# Properties predicted by machine learning for possibly hypothetical materials (not first-principles results)

1. interface of InAs with InxGa1−xP (x = 0.9375) on Al0.4375Ga0.5625Sb(001): ML-HSE06+SOC (remark: this method failed a lab check) electron barrier from the first layer into the second 0.46 eV
2. interface of CdSe with HgxZn1−xTe (x = 0.0625) on GaSb(001): ML-HSE06+SOC (remark: this method failed a lab check) electron barrier from the first layer into the second 1.22 eV
3. interface of In0.25Ga0.75As0.3125Sb0.6875 with GaSb on GaAs(001): ML-HSE06+SOC (remark: this method failed a lab check) electron barrier from the first layer into the second 0.18 eV
4. interface of Ge with Si0.21875Ge0.6875Sn0.09375 on Si0.25Ge0.75(110): ML-HSE06+SOC (remark: this method failed a lab check) electron barrier from the first layer into the second -0.11 eV
5. interface of CdSe1−xTex (x = 0.875) with MgTe on InAs0.4375Sb0.5625(001): ML-HSE06+SOC (remark: this method failed a lab check) electron barrier from the first layer into the second 1.18 eV
6. GaSb/AlAs0.5625Sb0.4375 on GaAs0.375Sb0.625(110): ML-HSE06+SOC (remark: this method failed a lab check) electron barrier from the first layer into the second 0.13 eV
7. Si/ZnS0.375Se0.625 on Si(001): ML-HSE06+SOC (remark: this method failed a lab check) electron barrier from the first layer into the second 0.30 eV
8. interface of AlAs with In0.25Ga0.75As0.0625P0.9375 on GaAs(001): ML-HSE06+SOC (remark: this method failed a lab check) electron barrier from the first layer into the second 0.14 eV
9. interface of InxGa1−xAs (x = 0.125) with InxAl1−xP (x = 0.5) on InP(001): ML-HSE06+SOC (remark: this method failed a lab check) electron barrier from the first layer into the second 0.50 eV
10. interface of InxGa1−xAs (x = 0.6875) with InAs1−xPx (x = 0.5) on In0.625Al0.375As(001): ML-HSE06+SOC (remark: this method failed a lab check) electron barrier from the first layer into the second 0.19 eV
11. In0.375Al0.625P0.9375Sb0.0625/Hg0.3125Zn0.6875S0.4375Te0.5625 on GaAs(110): ML-HSE06+SOC (remark: this method failed a lab check) electron barrier from the first layer into the second -0.26 eV
12. In0.3125Ga0.6875As/In0.25Al0.75As on GaAs(001): ML-HSE06+SOC (remark: this method failed a lab check) electron barrier from the first layer into the second 0.48 eV
13. interface of CdS1−xSex (x = 0.125) with Zn0.1875Mg0.8125S0.5625Se0.4375 on MgS0.875Se0.125(001): ML-HSE06+SOC (remark: this method failed a lab check) electron barrier from the first layer into the second 1.25 eV
14. interface of GaP with InxAl1−xP (x = 0.3125) on GaAs(001): ML-HSE06+SOC (remark: this method failed a lab check) electron barrier from the first layer into the second -0.04 eV
15. interface of InxGa1−xAs (x = 0.4375) with GaAs on GaAs(110): ML-HSE06+SOC (remark: this method failed a lab check) electron barrier from the first layer into the second 0.27 eV
16. interface of In0.4375Al0.5Ga0.0625P with In0.5625Al0.375Ga0.0625P on AlAs(001): ML-HSE06+SOC (remark: this method failed a lab check) electron barrier from the first layer into the second 0.14 eV